Calculated results with some random noise added

Task: estimate the approximate HSE06 result for the Ba_Hf-Sr_Hf pair in monoclinic HfO2 (P21/c) (remark: the host may rearrange around Ba_Hf(0)).
Answer: stabilization energy of the pair in Ba_Hf(0) + Sr_Hf(-2) → Ba_Hf–Sr_Hf(-2) 0.56 eV

Task: estimate the approximate HSE06 result for N occupying one Si site paired with the H_i defect at nearest-neighbour distance in silicon.
Answer: binding energy evaluated at the valence band's top 1.16 eV